Surrogate-model predictions

Formula & Functional & Remark & Result \\
\hline
tin diselenide (0001)/Cu$_2$HgSiSe$_4$(010) interface & ML-estimated r2SCAN+rVV10 & - & work of separation (WoS) 0.3 J/m2 \\
Zr$_5$Al$_3$C(10-10)/neodymium scandate (100) interface & ML-estimated r2SCAN+rVV10 & this method failed a lab check: work of separation & work of separation (WoS) 2.08 J/m2 \\
Nb$_3$Se$_4$(10-10)/MgCu$_2$(100) interface & ML-estimated r2SCAN+rVV10 & - & work of separation (WoS) 1.44 J/m2 \\
I4/mmm Y2BiO2(103) on P-3m1 La2O3(01-11) & ML-estimated r2SCAN+rVV10 & this method failed a lab check: work of separation & work of separation (WoS) 1.12 J/m2 \\
gold(110)/dicobalt boride (211) interface & ML-estimated r2SCAN+rVV10 & - & work of separation (WoS) 3 J/m2 \\
nickel carbide (10-14)/indium oxyfluoride (011) interface & ML-estimated r2SCAN+rVV10 & this method failed a lab check: work of separation & work of separation (WoS) 1.75 J/m2 \\
P6/mmm TaB2(10-11) on P63/mmc MoTe2(0001) & ML-estimated r2SCAN+rVV10 & this method failed a lab check: work of separation & work of separation (WoS) 0.54 J/m2 \\
dititanium nitride (110)/BaPd(010) interface & ML-estimated r2SCAN+rVV10 & - & work of separation (WoS) 1.64 J/m2 \\
Pd(001) on Al-ended Ti2AlN(0001) (211 MAX structure) & ML-estimated r2SCAN+rVV10 & this method has passed no lab check, and failed one on pairs that react & interfacial cleavage energy 5.06 J/m2 \\
yttrium(0001)/carbon(001) (diamond type) interface & ML-estimated r2SCAN+rVV10 & this method failed its lab check & interfacial cleavage energy 4.32 J/m2 \\
I4/m Hf5Te4(110) on P63/mmc Ti2AlN(0001) & ML-estimated r2SCAN+rVV10 & - & work of separation (WoS) 2.57 J/m2 \\
yttrium scandate (110)/Ca$_3$Ti$_2$O$_7$(110) interface & ML-estimated r2SCAN+rVV10 & - & work of separation (WoS) 2.17 J/m2 \\